crystal, space group, theory, result
MoTa2Te6, C2/m, ML-r2SCAN+rVV10, "absorption cross section per particle volume (C_abs/V) for a small sphere immersed in water, 700 to 1350 nm 4.6 μm²/μm³"
Cu6FeGe3O10, P3, ML-r2SCAN+U, V/N 12 A^3/atom
Y9Te3C2, P-3m1, ML-r2SCAN meta-GGA, elastic modulus 97 GPa
Sn4GdSb3O13, R3m, ML-r2SCAN meta-GGA, gap to the next-higher conduction band in the same spin channel 0.6 eV